Machine-learning estimates for materials that may not exist:

glassy B-doped Nb2O5 (17 cation % B) / ML-r2SCAN+rVV10 (remark: a learned potential made the glass) / mass density: 3.88 g cm⁻³
trigonal In2SrS (P-3m1), (11-23)-oriented surface / ML-r2SCAN+rVV10 / work function Φ: 3.31 eV
monoclinic ZnAs8PbSi4Se8 (P2_1/m) / ML-r2SCAN / predicted band gap E_g: 1.32 eV
GaAs0.5625P0.4375/GaAs0.875Sb0.125 on InP(110) / ML-HSE06+SOC (remark: this method failed a lab check) / barrier height for electrons going from GaAs0.5625P0.4375 to GaAs0.875Sb0.125: -0.13 eV
cubic NiSnTe (P2_13) / ML-r2SCAN / E_f: -0.22 eV atom⁻¹
monoclinic Ta3Ti18NbGa12Pd2 (P2_1/m) / ML-r2SCAN / predicted band gap E_g: 0.00 eV
triclinic Ag15B16AtO32 (P1), (10-1)-oriented surface / ML-r2SCAN / surface formation energy: 0.42 J/m2
cubic Rh (Fm-3m), dilute Ir solute / ML-r2SCAN / enthalpy of solution from the pure element: -0.02 eV